hexagonal Mg(0001) on cubic Rb2PbCl6(100) was studied in ML-r2SCAN+rVV10 with HSE06 band edges (remark: this method failed a lab check), where its n-type Schottky barrier height equals 0.22 eV.
Cmcm TiSi2(010) on P21/c LaTaO4(100), fit 3 was studied in ML-r2SCAN+rVV10 with HSE06 band edges (remark: this method failed a lab check), where its n-type Schottky barrier height equals 0.42 eV.
α-W(110) on cubic SrO(100), lattice match 2 was studied in ML-r2SCAN+rVV10 with HSE06 band edges (remark: this method failed a lab check), where its n-type Schottky barrier height equals 1.35 eV.
I4/m Ti5Te4(100) on P4/nmm BiOI(001) was studied in ML-r2SCAN+rVV10 with HSE06 band edges (remark: this method failed a lab check), where its n-type Schottky barrier height equals -0.52 eV.
Within ML-r2SCAN+rVV10 with HSE06 band edges, cubic LaMg(100) on cubic RbF(100) (remark: this method failed a lab check) is found to have an n-type Schottky barrier height of 0.37 eV.
cubic Fe(100) on antifluorite Na2Te(110) was studied in ML-r2SCAN+rVV10 with HSE06 band edges (remark: this method failed a lab check), where its n-type Schottky barrier height equals 0.47 eV.
Within ML-r2SCAN+rVV10 with HSE06 band edges, cubic NbN(100) on trigonal BaZnO2(10-10) (remark: this method failed a lab check) is found to have an n-type Schottky barrier height of 0.71 eV.
hexagonal Ru(0001) on cubic AlAs(110), lattice match 3 was studied in ML-r2SCAN+rVV10 with HSE06 band edges (remark: this method failed a lab check), where its n-type Schottky barrier height equals 0.57 eV.
cubic ZrN(100) on orthorhombic Bi2TeO6(010) was studied in ML-r2SCAN+rVV10 with HSE06 band edges (remark: this method failed a lab check), where its n-type Schottky barrier height equals 0.31 eV.
tetragonal Ti4O5(101) on α-SeO2(100) was studied in ML-r2SCAN+rVV10 with HSE06 band edges (remark: this method failed a lab check), where its n-type Schottky barrier height equals 2.40 eV.
Within ML-r2SCAN+rVV10 with HSE06 band edges, hexagonal Ti2AlC(0001) on trigonal PtS2(0001) (remark: this method failed a lab check) is found to have an n-type Schottky barrier height of 0.76 eV.
P63/mmc Be(0001) on Pna21 BiInO3(110) was studied in ML-r2SCAN+rVV10 with HSE06 band edges (remark: this method failed a lab check), where its n-type Schottky barrier height equals 1.55 eV.
Within ML-r2SCAN+rVV10 with HSE06 band edges, I4/mmm In(101) on Pnma Ca2GeO4(101) (remark: this method failed a lab check) is found to have an n-type Schottky barrier height of 1.49 eV.
tetragonal MoSi2(001) on trirutile Bi2MgO6(100) was studied in ML-r2SCAN+rVV10 with HSE06 band edges (remark: this method failed a lab check), where its n-type Schottky barrier height equals -0.93 eV.
β-Mo2N(001) on thortveitite-type Lu2Si2O7(010) was studied in ML-r2SCAN+rVV10 with HSE06 band edges (remark: this method failed a lab check), where its n-type Schottky barrier height equals 2.20 eV.
fcc Pt(110) on rhombohedral KLuS2(10-14), lattice match 2 was studied in ML-r2SCAN+rVV10 with HSE06 band edges (remark: this method failed a lab check), where its n-type Schottky barrier height equals 1.42 eV.
Within ML-r2SCAN+rVV10 with HSE06 band edges, tetragonal MoSi2(001) on cubic Cs2SnCl6(111) (remark: this method failed a lab check) is found to have an n-type Schottky barrier height of 0.47 eV.
L12 NbIr3(111) on cubic LaAlO3(110) was studied in ML-r2SCAN+rVV10 with HSE06 band edges (remark: this method failed a lab check), where its n-type Schottky barrier height equals 1.24 eV.
CsCl-type YbIn(110) on cubic antiperovskite Ca3PN(110) was studied in ML-r2SCAN+rVV10 with HSE06 band edges (remark: this method failed a lab check), where its n-type Schottky barrier height equals 0.99 eV.
Within ML-r2SCAN+rVV10 with HSE06 band edges, trigonal NiTe2(0001) on monoclinic TiO2(110) (remark: this method failed a lab check) is found to have an n-type Schottky barrier height of 0.84 eV.
Within ML-r2SCAN+rVV10 with HSE06 band edges, hexagonal NbN(10-10) on orthorhombic PbZrO3(001) (remark: this method failed a lab check) is found to have an n-type Schottky barrier height of 1.34 eV.
orthorhombic ScSi(001) on cubic GaSb(110) was studied in ML-r2SCAN+rVV10 with HSE06 band edges (remark: this method failed a lab check), where its n-type Schottky barrier height equals 0.44 eV.
Within ML-r2SCAN+rVV10 with HSE06 band edges, rock-salt TbAs(100) on tetragonal AlInAs2(100) [zincblende (110)] (remark: this method failed a lab check; 4f levels left out) is found to have an n-type Schottky barrier height of 0.77 eV.
monoclinic MoO2(010) on cubic SiGe(110) was studied in ML-r2SCAN+rVV10 with HSE06 band edges (remark: this method failed a lab check), where its n-type Schottky barrier height equals 0.67 eV.